{"compound": "NaCaP3O9", "space_group": "P-1", "method": "ML-DFT (r2SCAN)", "me* [mₑ]": 0.54}
{"compound": "BaSrMgAsP", "space_group": "Cmc21", "method": "ML-r²SCAN+rVV10", "me* [mₑ]": 0.40}
{"compound": "CaCd2O3", "space_group": "Imm2", "method": "ML-r²SCAN+rVV10", "me* [mₑ]": 0.262}
{"compound": "Cs3MgCd2Br9", "space_group": "P-3m1", "method": "ML-r²SCAN+rVV10", "me* [mₑ]": 0.263}
{"compound": "C12H13F3N2O5", "space_group": "P1", "method": "ML-r²SCAN+rVV10", "me* [mₑ]": 8.7}
{"compound": "Tl9SmO6", "space_group": "I4/m", "method": "ML-r²SCAN+rVV10", "me* [mₑ]": 0.33}
{"compound": "La2YAu3O9", "space_group": "P63/mmc", "method": "ML-r²SCAN+U", "me* [mₑ]": 2.01}
{"compound": "Sr7PdRh8Te8O48", "space_group": "C2", "method": "ML-DFT (r2SCAN)", "me* [mₑ]": 21.6}
{"compound": "Na2AgFeCl6", "space_group": "P1", "method": "ML-r²SCAN+U+rVV10", "me* [mₑ]": 21.1}
{"compound": "LiZnBO3", "space_group": "P-31c", "method": "ML-DFT (r2SCAN)", "me* [mₑ]": 0.53}
{"compound": "NdBiO4", "space_group": "C2/c", "method": "ML-HSE06 with spin-orbit coupling where it matters, over all directions", "me* [mₑ]": 0.42}
{"compound": "Mg6NbO8", "space_group": "P2/c", "method": "ML-r²SCAN+U", "me* [mₑ]": 4.1}
{"compound": "Tb3PO7", "space_group": "Amm2", "method": "ML-DFT (r2SCAN)", "me* [mₑ]": 0.76}
{"compound": "TlCuThSe3", "space_group": "Cmcm", "method": "ML-r²SCAN+rVV10", "me* [mₑ]": 1.11}
{"compound": "Ge5TeSe4", "space_group": "C2/m", "method": "ML-HSE06 + spin-orbit coupling", "me* [mₑ]": 0.160}
{"compound": "Zn2HfO4", "space_group": "Pnma", "method": "ML-HSE06 with spin-orbit coupling where it matters, over all directions", "me* [mₑ]": 0.40}
{"compound": "MgReF6", "space_group": "R-3", "method": "ML-DFT (r2SCAN)", "me* [mₑ]": 19.6}
{"compound": "Sr24Ge7O36(CO4)", "space_group": "I-4m2", "method": "ML-DFT (r2SCAN)", "me* [mₑ]": 0.49}
{"compound": "C10H20I8S4", "space_group": "P-1", "method": "ML-r²SCAN+rVV10", "me* [mₑ]": 2.17}
{"compound": "Ni9V2O12", "space_group": "Fmmm", "method": "ML-r²SCAN+U", "me* [mₑ]": 5.5}
{"compound": "(O2)SnF5", "space_group": "C2", "method": "ML-r²SCAN+rVV10", "me* [mₑ]": 18.9}
{"compound": "C30N34", "space_group": "P-1", "method": "ML-r²SCAN+rVV10", "me* [mₑ]": 7.8}
{"compound": "ScCu7Re4Br21Cl3", "space_group": "Fmmm", "method": "ML-r²SCAN+rVV10", "me* [mₑ]": 4.5}
{"compound": "RbK2GdTa2O8", "space_group": "P-3m1", "method": "ML-DFT (r2SCAN)", "me* [mₑ]": 0.65}